A fitted model's guesses for real and hypothetical materials

(001) Zr₂Cu₂In surface (I4/mmm) | ML-r2SCAN | surface energy: 1.55 J/m²
(01-12) Ba₃SeS₂ surface (R-3c) | ML-r2SCAN | surface energy: 0.49 J/m²
(110) Ca₃SbCl₃ surface (Pm-3m) | ML-r²SCAN+rVV10 | surface energy: 0.60 J/m²
CaAl2NiO5 (Immm), (013) surface | ML-r²SCAN+U | surface energy: 1.50 J/m²